Estimated by a model fitted to DFT

* I-4 ZnAl2Se4(100) on Pa-3 FeS2(100): ML-predicted r²SCAN+rVV10 W<sub>sep</sub> 0.5 J m-2
* P63/mmc Pm(0001) on Pnma LaGaO3(001): ML-predicted r²SCAN+rVV10 (remark: this method failed a lab check: work of separation) W<sub>sep</sub> 2.12 J m-2
* Fm-3m ZrB12(110) on Fm-3m Ir(110): ML-predicted r²SCAN+rVV10 W<sub>sep</sub> 5.15 J m-2
* MoGe<sub>2</sub>(001) covered by Nb<sub>2</sub>GaC(0001): ML-predicted r²SCAN+rVV10 W<sub>sep</sub> 4.24 J m-2
* KYS<sub>2</sub>(0001) covered by Hf<sub>5</sub>Si<sub>3</sub>(0001): ML-predicted r²SCAN+rVV10 (remark: this method failed a lab check: work of separation) W<sub>sep</sub> 1.02 J m-2
* orthorhombic Ag2BaSnSe4 (001) on top of monoclinic YNbO4 (010): ML-predicted r²SCAN+rVV10 W<sub>sep</sub> 0.5 J m-2
* HfSe<sub>3</sub>(001) covered by ThN(100): ML-predicted r²SCAN+rVV10 (remark: this method failed a lab check: work of separation) W<sub>sep</sub> 1.99 J m-2
* VB(010) covered by RuO<sub>2</sub>(110): ML-predicted r²SCAN+rVV10 W<sub>sep</sub> 4.76 J m-2